Provenance: each value below was estimated by a machine-learned model emulating the named method, and none was calculated or measured. Some random noise has been added.

With the surrogate HSE06 functional, the association energy (energy released on pairing, with all species neutral) for La on the Ge sublattice in the first coordination shell of an interstitial Mo atom in GeO2 (P42/mnm) works out to 4.22 eV.
For an empty Ca lattice site immediately neighbouring Si occupying one F site in CaF2 (Fm-3m), the surrogate HSE06 pair binding strength (energy by which the neutral pair lies below its separate neutral constituents) is 7.1 eV.
The surrogate HSE06 number for the neutral-pair binding energy (positive when the pair is more stable than its separate neutral parts) of Te on the O sublattice adjacent to interstitial vanadium in litharge-type SnO is -0.8 eV.
The surrogate HSE06 number for the binding energy (separated minus paired, all defects neutral) of a complex of an interstitial Co atom and Pd at an interstitial site at nearest-neighbour separation in zinc-blende AlAs is 1.1 eV.
Here the binding energy (energy released when two neutral defects form a neutral pair) for the 1NN complex of the C_Se substitutional defect with the V_W defect in WSe2 (P63/mmc) is given by surrogate HSE06 as about 0.2 eV.
At the surrogate HSE06 level, the neutral-state binding energy for a single N interstitial as a nearest neighbour of the H-on-Te substitution in zinc-blende ZnTe is 3.6 eV.
Here the pair dissociation energy (energy needed to split the neutral pair into isolated neutral defects) for the nearest-neighbour pair of Pd at an interstitial site and Mo at an interstitial site in cuprite Cu2O is given by surrogate HSE06 as 2.5 eV.
For the binding energy for a complex of a single W interstitial and vanadium occupying one In site at nearest-neighbour separation in bixbyite In2O3 (remark: all defects neutral), the surrogate HSE06 value is 2.3 eV.
When a single Cl atom replacing C directly beside an extra Al atom between lattice sites in 4H-SiC is treated with surrogate HSE06, the neutral-pair binding energy (positive when the pair is more stable than its separate neutral parts) is -0.3 eV.
Note on anatase TiO2 containing a single Ti vacancy and interstitial vanadium as nearest neighbours: binding energy (energy released when two neutral defects form a neutral pair) with surrogate HSE06 is 8.67 eV.
Based on surrogate HSE06, the pair dissociation energy (energy needed to split the neutral pair into isolated neutral defects) for B at an interstitial site directly beside the Ni-on-Cd substitution in zinc-blende CdTe is estimated at 2.3 eV.
At the surrogate HSE06 level, the pair binding energy (neutral charge states, negative if unbound) for a complex of one Mn atom in an interstitial position and substitutional Bi on the O site at nearest-neighbour separation in In2O3 is about 1.0 eV.
Applied to one Na atom in an interstitial position paired with Fe at an interstitial site at nearest-neighbour distance in cubic BN, surrogate HSE06 gives the neutral complex binding energy as 3.53 eV.
The neutral-pair binding energy for the nearest-neighbour configuration of Sc at an interstitial site and substitutional P on the W site in bulk 2H-WS2, according to surrogate HSE06, is about 2.0 eV.
Note on the Cl_N substitutional defect and an extra F atom between lattice sites side by side in cubic BN: binding energy (drop in energy from two distant neutral defects to one neutral pair) with surrogate HSE06 is 3.1 eV.
